Surrogate-model predictions for materials that may not exist

| Crystal | Symmetry | Theory | Compression modulus [GPa] |
|---|---|---|---|
| triclinic Nd7B8C8TeSeS3 | P1 | ML-r2SCAN+rVV10 | 123 |
| monoclinic HfNb2V3As3O22 | C2/c | ML-r2SCAN | 73 |
| tetragonal KAg4Se3 | P4/mmm | ML-r2SCAN | 38.2 |
| CuS2 | P2/m | ML-r2SCAN+rVV10 | 86 |